Properties predicted by machine learning (not calculations)

ML-r2SCAN+rVV10 run on 1L-HfSe₂/Au (110) interface finished: unrelaxed work of separation = 0.7 J/m²
ML-r2SCAN+rVV10 run on ZnAlON (P3m1) finished: bulk modulus = 185 GPa
ML-r²SCAN run on (0001)-oriented La₃Ni₈Au surface (R3m) finished: adsorption energy of O by r2SCAN = -1.4 eV
ML-HSE run on Ba₈ZrC₂N₄ (P1) finished: electronic permittivity = 8